Learned estimates of DFT results for possibly hypothetical materials (not simulated directly)

formula, functional, remark, electron injection barrier [eV]
Y0.6Mg0.4O0.79N0.34/ML WSe2 insulator-semiconductor interface, ML-r2SCAN with hybrid band edges, a learned potential made the glass; this method failed a lab check, 2.10
Si0.7In0.3O1.85/4H-SiC insulator-semiconductor interface, ML-r2SCAN with hybrid band edges, a learned potential made the glass; this method failed a lab check, 0.17